ML-r2SCAN with HSE06's shift predicts that a-Te0.92Ag0.08 (remark: a learned potential made the glass; this method failed a lab check) has a predicted optical band gap Eg from the Tauc plot of 0.33 eV.
ML-optB86b-vdW gives ZrSe (space group I41md) a predicted VBM–CBM gap of 0.00 eV.
ML-r2SCAN+rVV10 with HSE06 band edges gives Mn at the Zr position (Mn_Zr) in Li2ZrSnSe4 (space group Pmn21) (remark: further charges may be stable) a (0/+1) level relative to the valence band maximum of 0.04 eV.
ML-r2SCAN+D3 gives a-Se0.49Si0.32Bi0.19 (remark: a learned potential made the glass) an energy of formation of -0.25 eV atom⁻¹.
ML-r2SCAN meta-GGA predicts that Sc2Ni5B4 (space group C2) has a free-carrier plasma frequency of 2.60 eV.
ML-r2SCAN+rVV10 predicts that CuSnTe3 (space group C2/m) has a predicted VBM–CBM gap of 0.00 eV.
ML-HSE06 hybrid DFT predicts that a Mg2Zn2TeSe3(001) slab (space group C2) (from the bulk band edges) has an ionization potential of 6.54 eV.
ML-r2SCAN meta-GGA gives the a-SiO2/a-HfO2 interface with Nb–Ti oxide interlayer (cation ratio 75:25) (remark: a learned potential made the glass; this method failed a lab check; the HfO2 is largely crystalline) a ΔVT of -0.199 V.
ML-HSE06 hybrid DFT predicts that Cd2Zn2SeS3 (space group C2) has a predicted VBM–CBM gap of 2.38 eV.
ML-r2SCAN+rVV10 predicts that a cadmium (0001) contact to 1L α-In2Se3 (tetrahedral indium down) has an energy per unit area to separate the interface into unrelaxed slabs of 0.36 J/m^2.
ML-HSE06 hybrid DFT gives Hg3Ga2S6 (space group P-3m1) a predicted VBM–CBM gap of 1.38 eV.
ML-HSE06 hybrid DFT predicts that ScInSi2Sb2O12 (space group P4/nmm) has a predicted VBM–CBM gap of 4.16 eV.
ML-r2SCAN meta-GGA predicts that Zr2Si (space group P31) has an intrinsic resistivity at 300 K of 67 micro-ohm cm.
ML-r2SCAN+rVV10 predicts that amorphous In13As5Se66Te16 (remark: a learned potential made the glass) has a Young's modulus (Y) of 19.4 GPa.
ML-r2SCAN meta-GGA gives the (20-21) surface of HfSe (space group P-6m2) a work function of 3.38 eV.
ML-HSE06 + SOC predicts that the In0.4375Al0.5625As0.0625P0.4375Sb0.5/In0.5Al0.5P heterojunction grown on InP(001) (remark: this method failed a lab check) has a band offset CBM(In0.5Al0.5P) − CBM(In0.4375Al0.5625As0.0625P0.4375Sb0.5) of -0.33 eV.